{"formula": "PdSe2(001) with a NiSb(10-10) overlayer", "xc": "ML-r2SCAN+rVV10 with HSE06 band edges", "remark": "this method failed a lab check", "Schottky barrier to the conduction band [eV]": 0.4}
{"formula": "monoclinic Al2Eu3P4", "sg": "#15", "xc": "ML-r2SCAN meta-GGA", "compression modulus [GPa]": 57}
{"formula": "orthorhombic Al9Zr", "sg": "#65", "case": "(131) facet", "xc": "ML-r2SCAN meta-GGA", "surface energy [J/m^2]": 1.1}
{"formula": "2L-AcTe2Se", "xc": "ML-r2SCAN+rVV10", "remark": "this method failed a lab check", "ideal work of separation [J/m^2]": 0.36}
{"formula": "tetragonal CuMnLa2N", "sg": "#123", "case": "(210) facet", "xc": "ML-r2SCAN meta-GGA", "work function φ [eV]": 2.7}
{"formula": "tetragonal Ag2BiLaO2Se2", "sg": "#99", "case": "missing Ag atom, Δμ at the growth limit of lowest defect ΔHf", "xc": "ML-r2SCAN with HSE06 band edges", "remark": "further charges may be stable", "ΔHf (EF = E_VBM + Eg/2) [eV]": 0.2}
{"formula": "non-crystalline In0.27Te0.25As0.24Se0.24", "xc": "ML-r2SCAN with HSE06's shift", "remark": "a learned potential made the glass; this method failed a lab check", "estimated Tauc gap energy ET [eV]": 0.9}
{"formula": "Be3Pt on amorphous HfSiO4 with 7 O/nm² between them", "xc": "ML-r2SCAN meta-GGA", "remark": "a learned potential made the glass; this method failed a lab check", "effective metal work function [eV]": 4.2}